The following values are all machine-learning estimates of the named functional's results, rather than calculations or measurements. Some random noise has been added.

Surrogate r2SCAN+rVV10 work of separation (relaxed, with the impurity staying on whichever surface gives the lower energy) for β-gallia-type Al2O3 (100) covered first with aluminum at a coverage of 2.17 ML and then with Sb (0001) (remark: this method failed a lab check: a work of adhesion's change between two substrates): 0.4 J m⁻².
Turning to an interface holding carbon at a coverage of 0.29 ML between Cr (110) and TaC (110) (remark: this method has passed no lab check, and failed one on pairs that react), the surrogate r2SCAN+rVV10 work of separation (relaxed, with the impurity staying on whichever surface gives the lower energy) amounts to 4.0 J m⁻².
When Pt (111)/ZnO (10-10) with 7.0 atoms/nm² of fluorine between film and substrate (remark: not checked against measurements) is treated with surrogate r2SCAN, the work of adhesion (energy per area to part the interface into relaxed surfaces, leaving the impurity where the energy is lower) is about 0.8 J m⁻².
The surrogate r2SCAN+rVV10 result for the film-substrate work of separation (including relaxation, with the impurity remaining on the surface where it is more stable) of Cr (110) on Pd2Si (10-11) with chromium at 0.57 monolayer coverage between them (remark: this method has passed no lab check, and failed one on pairs that react) is 3.9 J m⁻².
We report the surrogate r2SCAN+rVV10 relaxed separation work for Ni (001) in contact with Mg-terminated KMgF3 (001) across an interface containing a sheet density of 8.9e14 fluorine atoms per cm² (remark: this method failed a lab check: a work of adhesion's change between two substrates) as 0.5 J m⁻².
For the Ir (001)-on-TiO2-terminated BaTiO3 (001) interface carrying a sheet density of 1.1e15 sulfur atoms per cm² (remark: not checked against measurements), the surrogate r2SCAN relaxed work of separation (cost per unit area of detaching the film, with the impurity on the more favourable face) is about 0.01 J m⁻².
The short answer is that the surrogate r2SCAN+rVV10 work of adhesion (energy per area to part the interface into relaxed surfaces, leaving the impurity where the energy is lower) for the Pt (111)/La2O3 (0001) boundary decorated with an amount of hydrogen equivalent to 0.15 ML (remark: this method failed a lab check: a work of adhesion's change between two substrates) is about 1.4 J m⁻².
This section concerns the Pt (001)-on-TeO2 (101) interface carrying a sheet density of 7.7e14 aluminum atoms per cm² (remark: not checked against measurements), whose relaxed work of separation in surrogate r2SCAN is 2.52 J m⁻².
